Estimates for ideal, clean interfaces

ThRh3(100) (Pm-3m) grown on Na(100) (Im-3m) by estimated r2SCAN+rVV10 -> work of separation 1.89 J m⁻²
Mo(110)/B-terminated aluminium diboride-structured YB2(0001) interface by estimated r2SCAN+rVV10 (remark: this method has passed no lab check, and failed one on pairs that react) -> work of separation 6.27 J m⁻²
Be(0001)/TiSi2(111) (C49 type) interface by estimated r2SCAN+rVV10 (remark: this method has passed no lab check, and failed one on pairs that react) -> work of separation 2.09 J m⁻²
MoO2(010) (P2_1/c) grown on TiSe(10-10) (P6_3/mmc) by estimated r2SCAN+rVV10 -> work of separation 1.68 J m⁻²
Al(111)/B-type pentoxide-structured Nb2O5(110) interface by estimated r2SCAN+rVV10 (remark: this method failed a lab check: a work of adhesion's change between two substrates) -> work of separation 1.26 J m⁻²
I4/mcm Ta5Si3(101) on P42/mnm MoO2(101) by estimated r2SCAN+rVV10 -> work of separation 3.57 J m⁻²
P63/mmc BN(0001) on R-3m KNdTe2(10-11) by estimated r2SCAN+rVV10 -> work of separation 0.23 J m⁻²
RuAl(110) on KBr(001) (rock salt structure) by estimated r2SCAN+rVV10 (remark: this method failed a lab check: a work of adhesion's change between two substrates) -> work of separation 0.48 J m⁻²
Sb2Te(0001) (P-3m1) grown on Re(0001) (P6_3/mmc) by estimated r2SCAN+rVV10 -> work of separation 1.83 J m⁻²
Sr2Ta2O7(010) (Cmcm) grown on LaTaO4(100) (P2_1/c) by estimated r2SCAN+rVV10 -> work of separation 1.66 J m⁻²
SiO2(001) (I-42d) grown on Ca2Si(001) (Pnma) by estimated r2SCAN+rVV10 -> work of separation 2.47 J m⁻²
F-43m ZnS(110) on F-43m AlSb(110) by estimated r2SCAN+rVV10 -> work of separation 0.46 J m⁻²
R-3m RbSmS2(0001) on R-3m RbTbSe2(11-20) by estimated r2SCAN+rVV10 -> work of separation 0.42 J m⁻²
TiO(001) (C2/m) grown on GaN(110) (F-43m) by estimated r2SCAN+rVV10 (remark: this method failed a lab check: work of separation) -> work of separation 2.83 J m⁻²
Pmmn Cu3Al(001) on P63/mmc Pm(0001) by estimated r2SCAN+rVV10 -> work of separation 2.83 J m⁻²
P-6m2 TaN(11-20) on R-3m PdCoO2(01-15) by estimated r2SCAN+rVV10 -> work of separation 3.74 J m⁻²
Pm-3m RuAl(111) on P42/mmc PtS(100) by estimated r2SCAN+rVV10 (remark: this method failed a lab check: work of separation) -> work of separation 3.01 J m⁻²
PbTe(100) (Fm-3m) grown on MgO(100) (Fm-3m) by estimated r2SCAN+rVV10 -> work of separation 0.38 J m⁻²
BaF2(111) (Fm-3m) grown on CaGa4O7(20-1) (C2/c) by estimated r2SCAN+rVV10 -> work of separation 0.93 J m⁻²
SrCl2(111) (Fm-3m) grown on CaF2(111) (Fm-3m) by estimated r2SCAN+rVV10 -> work of separation 0.37 J m⁻²
Pm-3m LiTl(110) on Pnma Bi2S3(100) by estimated r2SCAN+rVV10 (remark: this method failed a lab check: work of separation) -> work of separation 0.74 J m⁻²
YSi2(10-11) (P6/mmm) grown on Zr2Ni(211) (I4/mcm) by estimated r2SCAN+rVV10 -> work of separation 3.19 J m⁻²
TiSb2(110) (I4/mcm) grown on Er2O2Se(01-11) (P-3m1) by estimated r2SCAN+rVV10 (remark: this method failed a lab check: work of separation) -> work of separation 0.88 J m⁻²
LaRu2(100) (Fd-3m) grown on Ge(110) (Fd-3m) by estimated r2SCAN+rVV10 (remark: this method failed a lab check: work of separation) -> work of separation 2.79 J m⁻²
P4/mmm CoPt(101) on P63/mmc WS2(0001) by estimated r2SCAN+rVV10 (remark: this method failed a lab check: work of separation) -> work of separation 0.99 J m⁻²
P42/nmc ZrO2(100) on Fm-3m MgS(100) by estimated r2SCAN+rVV10 -> work of separation 0.67 J m⁻²
La(111) (Fm-3m) grown on Ca2AsI(0001) (R-3m) by estimated r2SCAN+rVV10 (remark: this method failed a lab check: work of separation) -> work of separation 0.52 J m⁻²
BaZnO2(0001) (P3_121) grown on PbF2(110) (Fm-3m) by estimated r2SCAN+rVV10 -> work of separation 0.83 J m⁻²
Im-3m V(110) on Fm-3m TaN(100) by estimated r2SCAN+rVV10 -> work of separation 4.08 J m⁻²
YPt2(111) (Fd-3m) grown on TiO2(101) (P4_2/mnm) by estimated r2SCAN+rVV10 (remark: this method failed a lab check: work of separation) -> work of separation 3.29 J m⁻²
Ta(110)/SiO2(110) (rutile type) interface by estimated r2SCAN+rVV10 (remark: this method failed a lab check: a work of adhesion's change between two substrates) -> work of separation 1.72 J m⁻²
La4Ti3O12(0001) (R-3) grown on AgInTe2(001) (I-42d) by estimated r2SCAN+rVV10 -> work of separation 0.42 J m⁻²